At the ML-HSE06 level, the Bi₂F₈Ra (110) surface in #12 (from the bulk band edges) shows an ionization energy of 7.62 eV.
At the ML model of a learned potential level, Si₀.₉₂La₀.₀₈O₁.₅₂₄N₀.₂₉ glass shows a density of 2.73 g/cm³.
According to ML-r2SCAN, CuSb10O18 in P21/c has a formation energy of -1.35 eV/atom.
At the ML-r2SCAN level, selenium in palladium at 450 K shows a free energy of segregation to grain boundaries of -0.78 eV.
At the ML-r²SCAN+rVV10 level, P-4m2 Si3Ge(210) [diamond structure (310)] on P4/mmm TiAlN2(001) [rock salt (100)] (remark: this method failed a lab check) shows a work of separation of 2.03 J/m².
At the ML-r2SCAN level, CaAg on top of diamond(110) shows an interface energy of 3.92 J/m².
According to ML-r²SCAN+rVV10, As₁₈P₄₅Te₃₇ glass (remark: a learned potential made the glass) has a formation energy of 0.17 eV/atom.
At the ML-r2SCAN level, the Ba₁₆HgMn₇O₂₄ (130) surface in #65 shows a surface energy of 0.63 J/m2.
According to ML-r²SCAN+rVV10, C₁₀H₁₀Ge₄Ga in #2 has a mean electron effective mass of 1.53 m_e.
At the ML-HSE06 level, the (010) surface of NaBePO4 in P21/c (from the bulk band edges) shows an ionization energy of 8.14 eV.
According to ML-r2SCAN, Co₃₄B₁₃N₅₃ glass (remark: a learned potential made the glass) has a density of 5.00 g/cm³.
At the ML-r²SCAN+rVV10 level, the Pt(001)–Sr₂TiO₄(001) interface (remark: this method failed a lab check) shows a work of separation of 1.45 J/m².
At the ML-r2SCAN level, CdCu₂GeO₄ in #6 shows a static dielectric constant of 10.7.
According to ML-HSE06, Dy₅O₂₀P₃V₂ in #58 (remark: 4f levels left out) has a predicted band gap of 4.23 eV.
At the ML-r²SCAN with HSE06 band edges level, Cl_Te in InSnTe in #14 (remark: further charges may be stable) shows a transition level above valence band (+1/0) of 0.63 eV.
According to ML-r2SCAN, H₄Mg₇O₂₄P₆ in #2 has a mean electron effective mass of 0.49 m_e.
According to ML-r2SCAN, Mg₅O₆ in #139 has a static dielectric constant of 9.7.
According to ML-r²SCAN+rVV10 with HSE06 band edges, V_Ga in AgCa₂GaTe₄ in #121 (remark: further charges may be stable) has a transition level above valence band (0/-1) of 0.75 eV.
According to ML-r2SCAN, Mg₅RuZn₆ in #65 has a formation energy of -0.07 eV/atom.
At the ML model of a dielectric-dependent hybrid+SOC level, the BiSc₀.₂₅Al₀.₇₅O₃/AgTaO₃ heterojunction, strained to NdGaO₃ (001) (remark: this method failed a lab check) shows an electron barrier from the first layer into the second of 0.08 eV.
According to ML-r²SCAN with hybrid band edges, an a-HoScO₃/4H-SiC stack (remark: a learned potential made the glass; this method failed a lab check; 4f levels left out) has an electron barrier of 0.25 eV.
According to ML-r2SCAN, ordered Al₃.₇₅In₁.₂₅CoPd₂C₂ in #99 has a bulk modulus of 148 GPa.
At the ML-r2SCAN level, Hg and V on each other's sites in Hf2VHg in Fm-3m (charge: 0) shows an energy to exchange two nearby atoms of 0.34 eV.
At the ML-HSE06+SOC level, the Ga₀.₁₂₅Al₀.₈₇₅N/Zn₀.₇₅Mg₀.₂₅O heterojunction, strained to Cd₀.₁₈₇₅Zn₀.₈₁₂₅O (10−10) (remark: this method failed a lab check) shows an electron barrier from the first layer into the second of -0.87 eV.
According to ML-r2SCAN, selenium in nickel at 500 K has a free energy of segregation to grain boundaries of -0.93 eV.
At the ML-r²SCAN with HSE06 band edges level, O_Ca in CaO₃Pt in #11 (remark: further charges may be stable) shows a transition level above valence band (0/-1) of 1.50 eV.
At the ML-r2SCAN level, KNbO₅Zr in #15 shows a hole mass of 3.09 m_e.
At the ML-r²SCAN, from the Fermi surface level, Al₉BaNi₂ in #191 shows a mean plasma frequency of 3.98 eV.
According to ML-r²SCAN+rVV10 with HSE06 band edges, ML WS₂ supported on Zr(10-10) (remark: this method failed a lab check) has an electron barrier of 0.75 eV.
According to ML-r²SCAN+rVV10, Sn₂₁Si₂₃As₅₆ glass (remark: a learned potential made the glass) has a Young's modulus of 45.4 GPa.
According to ML-r2SCAN, ScTi on amorphous HfSiO4 (remark: a learned potential made the glass; this method failed a lab check) has an effective work function of 3.74 eV.
According to ML-r2SCAN, GeIr₉Pd₈Sc₁₂ in #119 has a predicted band gap of 0.00 eV.